Note: every value here is a machine-learned estimate of the named method's result; none was calculated or measured. Some random noise has been added.

The short answer is that the surrogate HSE attachment energy (one extra neutral interstitial joining a neutral cluster, positive if bound) for one C atom in an interstitial position attached to a complex of one vacancy and two Sn on adjoining lattice sites in elemental silicon (Si) is 5.2 eV.
The short answer is that the surrogate HSE E_bind (neutral defects, positive means attraction) for Cl at the O position paired with the vanadium interstitial in Si₂N₂O (Cmc2₁, no. 36) is 0.1 eV.
Next is a pair made of a zinc vacancy defect and a vanadium interstitial in wurtzite zinc oxide, where surrogate HSE puts the association energy (neutral defects, energy released on pairing) at about 7.62 eV.
The pair binding energy (neutral pair from neutral constituents, isolated defects minus complex) that surrogate HSE assigns to the Y–N complex (Y(Hf)–Nᵢ) in monoclinic ordered Hf₀.₅Zr₀.₅O₂ (Pc, No. 7, an ordered alloy) is 1.3 eV.
